All values below are estimates from a machine-learned model of what the named method would give, not calculations or measurements. Some random noise has been added.

The ML-estimated r2SCAN+rVV10 number for the work of separation (relaxed, with the impurity staying on whichever surface gives the lower energy) of the bismuth(0001)/molybdenum dioxide (-101) boundary decorated with 1.3e15 atoms/cm² of fluorine (remark: this method has passed no lab check, and failed one on pairs that react) is 0.9 J/m2.
The value we adopt for the ML-estimated HSE06 hybrid DFT association energy (energy cost of separating the pair) for neutral defects of a La–C defect pair (La_Si–C_Ge) in zinc-blende Si₀.₅Ge₀.₅ (ordered arrangement of the alloy atoms) is 1.42 eV.
For ruthenium(0001) deposited over 7.7e14 nitrogen atoms per square centimetre on ε-TaN-type tantalum nitride (11-20) (remark: this method has passed no lab check, and failed one on pairs that react), the work of separation (relaxed separated slabs minus the joined interface, per unit area, with the impurity on its preferred side) at the ML-estimated r2SCAN+rVV10 level of theory is about 0.9 J/m2.
The ML-estimated HSE06 hybrid DFT data give the pair binding energy (neutral pair from neutral constituents, energy released on pairing) for the complex formed by C on the Si site and Se on the O site in zircon-type HfO4Si as 2.0 eV.
The ML-estimated HSE06 hybrid DFT number for the neutral-interstitial binding energy of a cluster of four S substituted next to a vacancy in diamond cubic Si with the F_i defect attached is about 1.4 eV.
If ML-estimated HSE06 hybrid DFT is used for substitutional Ag next to vanadium at an interstitial site in diamond-cubic Ge (Fd3̄m), the resulting binding energy (positive if they attract) (between neutral defects) is about 1.5 eV.
Using ML-estimated r2SCAN meta-GGA, we find that the interfacial segregation energy (energy at the preferred interface site, taking the semiconductor interior as zero) for interstitial manganese at the interface that silicon(100) forms with palladium (remark: an idealized interface) is -1.73 eV.
With ML-estimated HSE06 hybrid DFT, the binding energy E$_{b}$ (energy cost of separating the pair) for neutral defects for the complex formed by oxygen substituting for nitrogen and beryllium substituting for silicon in β-trisilicon tetranitride is 5.4 eV.
The ML-estimated HSE06 hybrid DFT value of the complex binding energy (neutral pair from neutral constituents, energy released on pairing) for a Be substitutional on Si next to a Be substitutional on Si in zinc-blende Si0.5Ge0.5 (compositionally ordered alloy) is 0.4 eV.
According to ML-estimated r2SCAN meta-GGA, the relaxed separation work for an interface holding fluorine at 0.39 monolayer coverage between CuPd(110) and tungsten dioxide (100) (remark: not checked against measurements) equals about 0.33 J/m2.
The Eb (> 0 is attractive) for neutral pair from neutral constituents that ML-estimated HSE06 hybrid DFT assigns to Mg on Ge's site next to interstitial Mn in zinc-blende SiGe (F-43m, an ordered alloy) is 1.9 eV.
The ML-estimated r2SCAN meta-GGA functional places the interfacial segregation energy for the Zn_i defect at the interface that SiGe(100) forms with gold (remark: an idealized interface) at about -2.3 eV.
The ML-estimated HSE06 hybrid DFT result for the complex binding energy (positive if bound) for neutral pair from neutral constituents of a vacancy–Au defect pair (V$_{Mo}$–Au$_{i}$) in molybdenite (MoS$_2$) (P6$_3$/mmc, #194) is 2.9 eV.
We report the ML-estimated HSE06 hybrid DFT pair binding energy (energy cost of separating the pair) for neutral defects for the Bi-P pair (BiIn–PO) in bixbyite In2O3 (No. 206) as about 1.53 eV.
For the binding energy for neutral defects (energy cost of separating the pair) for the Cr_i-Ag_Zr complex in baddeleyite (ZrO2), the ML-estimated HSE06 hybrid DFT value is about 6.5 eV.
